Estimates only: a machine-learned model predicted what each named method would give, and no value below is a calculation or measurement. Some random noise has been added.

The neutral-pair binding energy (positive when the pair is more stable than its separate neutral parts) for an extra Ag atom between lattice sites and Ti substituting for Al on neighbouring sites in θ-Al2O3, according to ML-predicted HSE06, is 0.5 eV.
As for the nearest-neighbour pair of Al substituting for W and F at an interstitial site in bulk 2H-WS2, the neutral binding energy (referenced to the two isolated neutral defects, positive if pairing is favoured) with ML-predicted HSE06 comes out at 1.4 eV.
Estimated pairwise binding energy for WSe2 (P63/mmc) in which the V_Se defect has captured an interstitial H atom (remark: all defects neutral) (ML-predicted HSE06): 2.0 eV.
With exchange and correlation described by ML-predicted HSE06, the neutral complex binding energy for the Ge_Al substitutional defect as a nearest neighbour of O substituting for As in AlAs (F-43m) is about 0.7 eV.
For a defect pair in monolayer WSe2 with the Sc adatom next to a single Cu atom replacing W, the defect binding energy (pair and separate parts all uncharged, positive means bound) at the ML-predicted HSE06 level of theory is 4.69 eV.
Question: For the 1NN complex of substitutional Ni on the Ga site with the F-on-N substitution in GaN (P63mc), what is the pairing energy (isolated neutral defects minus neutral pair, positive if bound) in ML-predicted HSE06? Answer: 2.3 eV.
The ML-predicted HSE06 data give the pair binding strength (energy by which the neutral pair lies below its separate neutral constituents) for the Fe_i defect and the Sb-on-C substitution side by side in 4H-SiC as 0.3 eV.
ML-predicted HSE06 | a pair of adjacent defects in zircon, ZrSiO4 comprising Ni occupying one Zr site and a vacancy left by a missing O atom | neutral-pair binding energy | about 4.62 eV
ML-predicted HSE06 | the 1NN complex of one Zn atom in an interstitial position with interstitial Sc in anatase TiO2 | binding energy (energy released when two neutral defects form a neutral pair) | about -0.38 eV
